Estimated by a model fitted to DFT

Zn (0001) bonded to zircon-structured YVO4 (110) by ML-estimated r2SCAN+rVV10 (remark: this method failed a lab check: a work of adhesion's change between two substrates) → work of separation 0.43 J/m²
Na (110) bonded to olivine-structured BeAl2O4 (100) by ML-estimated r2SCAN+rVV10 (remark: this method failed a lab check: a work of adhesion's change between two substrates) → work of separation 1.24 J/m²
Sr (111) bonded to TiO2-ended cubic perovskite-structured SrTiO3 (001) by ML-estimated r2SCAN+rVV10 (remark: this method failed a lab check: a work of adhesion's change between two substrates) → work of separation 2.09 J/m²
cubic Laves phase MgCu2 (111) on a tetragonal CoGa3 (111) substrate by ML-estimated r2SCAN+rVV10 → work of separation 2.54 J/m²
tetragonal FePd (001) on a monoclinic MoO2 (010) substrate by ML-estimated r2SCAN+rVV10 → work of separation 3.41 J/m²
tetragonal Ti2N (111) on a face-centered cubic Pb (111) substrate by ML-estimated r2SCAN+rVV10 → work of separation 2.22 J/m²
Pm-3m SrHg(100) on P-6m2 LiPd(10-11) by ML-estimated r2SCAN+rVV10 → work of separation 1.69 J/m²
hexagonal Zr (10-11) on a trigonal CaMg2N2 (0001) substrate by ML-estimated r2SCAN+rVV10 (remark: this method failed a lab check: work of separation) → work of separation 1.86 J/m²
I4/m Ti5Te4(110) on Fm-3m Pd(111) by ML-estimated r2SCAN+rVV10 → work of separation 2.6 J/m²
cubic Ca (100) on a monoclinic Ni3Sn4 (100) substrate by ML-estimated r2SCAN+rVV10 → work of separation 2.27 J/m²
P6/mmm LaZn5(10-10) on Pm-3m VIr3(100) by ML-estimated r2SCAN+rVV10 → work of separation 4.36 J/m²
I4/mmm Hf3Te2(001) on Cmcm TiSi2(010) by ML-estimated r2SCAN+rVV10 → work of separation 1.53 J/m²
tetragonal MnO2 (100) on a cubic PbSe (100) substrate by ML-estimated r2SCAN+rVV10 → work of separation 0.89 J/m²
cubic Mo3Ga (110) on a quartz-type AlAsO4 (01-12) substrate by ML-estimated r2SCAN+rVV10 (remark: this method failed a lab check: work of separation) → work of separation 2.64 J/m²
hexagonal VP (10-10) on an orthorhombic LaYO3 (100) substrate by ML-estimated r2SCAN+rVV10 (remark: this method failed a lab check: work of separation) → work of separation 0.9 J/m²
cubic GaAs (100) on a monoclinic Ba2ZnO3 (001) substrate by ML-estimated r2SCAN+rVV10 → work of separation 1.1 J/m²
tetragonal NiSi3P4 (100) on a tetragonal ZnGa2S4 (100) substrate by ML-estimated r2SCAN+rVV10 → work of separation 1.01 J/m²
I-4 Ti3Ge(110) on P42/mnm RuO2(100) by ML-estimated r2SCAN+rVV10 → work of separation 4.91 J/m²
P63mc AlN(11-20) on Fm-3m K2Pt(110) by ML-estimated r2SCAN+rVV10 → work of separation 0.82 J/m²
cubic InAs (111)A on an orthorhombic MgB4 (100) substrate by ML-estimated r2SCAN+rVV10 → work of separation 0.77 J/m²
tetragonal LaOF (100) on a tetragonal CuInSe2 (110) substrate by ML-estimated r2SCAN+rVV10 → work of separation 1.13 J/m²
bcc Cs (110) on a monoclinic Cu6Sn5 (001) substrate by ML-estimated r2SCAN+rVV10 → work of separation 1.05 J/m²
tetragonal Sn (100) on a NaCl-type TbAs (100) substrate by ML-estimated r2SCAN+rVV10 → work of separation 0.86 J/m²
cubic NiMnSb (100) on a cubic YMg (110) substrate by ML-estimated r2SCAN+rVV10 → work of separation 2.81 J/m²
hexagonal GaN (0001)A on a rhombohedral RbLaO2 (0001) substrate by ML-estimated r2SCAN+rVV10 → work of separation 0.56 J/m²
trirutile-type MgTa2O6 (100) on an orthorhombic Te2SO7 (010) substrate by ML-estimated r2SCAN+rVV10 → work of separation 0.46 J/m²
tetragonal InGaAs2 (001) [zincblende (100)] on a cubic CdS (100) substrate by ML-estimated r2SCAN+rVV10 → work of separation 1.74 J/m²
orthorhombic Ca2Ge (100) on a cubic PbS (100) substrate by ML-estimated r2SCAN+rVV10 → work of separation 1.15 J/m²
tetragonal NiSi3P4 (100) on an orthorhombic SrCO3 (101) substrate by ML-estimated r2SCAN+rVV10 → work of separation 0.6 J/m²
Tl(0001) on HfO2(111) (baddeleyite structure) by ML-estimated r2SCAN+rVV10 (remark: this method failed a lab check: a work of adhesion's change between two substrates) → work of separation 0.5 J/m²
orthorhombic Ta5B6 (010) on a tetragonal AgYTe2 (001) substrate by ML-estimated r2SCAN+rVV10 (remark: this method failed a lab check: work of separation) → work of separation 1.12 J/m²
orthorhombic Cr3C2 (001) on an orthorhombic Ni2Si (101) substrate by ML-estimated r2SCAN+rVV10 → work of separation 4.23 J/m²